Task: estimate the ML-r2SCAN+rVV10 result for cubic Ge(110) grown on rhombohedral Bi2Te3(0001).
Answer: potential step due to the interface dipole 0.23 eV

Q: What does ML-r2SCAN+rVV10 give for orthorhombic SnS(100) grown on cubic Si(110)?
A: The potential step due to the interface dipole is -0.98 eV.

Q: What does ML-r2SCAN+rVV10 give for orthorhombic ZrPtGe(001) grown on trirutile MgTa2O6(100)?
A: The potential step due to the interface dipole is -0.70 eV.

Q: What does ML-r2SCAN+rVV10 give for Fm-3m TiN(100) on I4/mmm Sr4P2O(110)?
A: The potential step due to the interface dipole is 1.06 eV.

Task: estimate the ML-r2SCAN+rVV10 result for P63/mmc Ta2AlC(0001) on Immm CsO(011).
Answer: potential step due to the interface dipole 3.06 eV

Q: What does ML-r2SCAN+rVV10 give for monoclinic MoO2(10-1) grown on monoclinic Ba2ZnO3(001)?
A: The potential step due to the interface dipole is 2.40 eV.

Task: estimate the ML-r2SCAN+rVV10 result for Pmc21 ScAlN2(100) [wurtzite (11-20)] on Fm-3m HfO2(110).
Answer: potential step due to the interface dipole 0.49 eV

Task: estimate the ML-r2SCAN+rVV10 result for fluorite CaF2(110) grown on hexagonal MoTe2(0001).
Answer: potential step due to the interface dipole -0.10 eV

Task: estimate the ML-r2SCAN+rVV10 result for trigonal SrSb2O6(10-11) grown on trigonal GeS2(10-10).
Answer: potential step due to the interface dipole -0.33 eV

Task: estimate the ML-r2SCAN+rVV10 result for tetragonal TeO2(100) grown on cubic InSb(110).
Answer: potential step due to the interface dipole -0.41 eV

Q: What does ML-r2SCAN+rVV10 give for trigonal MgBr2(0001) grown on rhombohedral NaYS2(0001), coincidence cell 2?
A: The potential step due to the interface dipole is 0.11 eV.

Q: What does ML-r2SCAN+rVV10 give for Fm-3m BaO(100) on P4/nmm CaHBr(001), fit 2?
A: The potential step due to the interface dipole is -0.07 eV.

Task: estimate the ML-r2SCAN+rVV10 result for Ibam SiSe2(110) on Pna21 ZnCl2(010).
Answer: potential step due to the interface dipole -0.99 eV

Q: What does ML-r2SCAN+rVV10 give for fcc Co(100) grown on triclinic In4Sn3O12(001)?
A: The potential step due to the interface dipole is -0.72 eV.

Q: What does ML-r2SCAN+rVV10 give for R3c BiFeO3(11-20) on P-4m2 AlInAs2(112) [zincblende (110)]?
A: The potential step due to the interface dipole is -0.35 eV.

Task: estimate the ML-r2SCAN+rVV10 result for TiSi2(010) (Cmcm) grown on cubic KZnF3(110), coincidence cell 2.
Answer: potential step due to the interface dipole -0.71 eV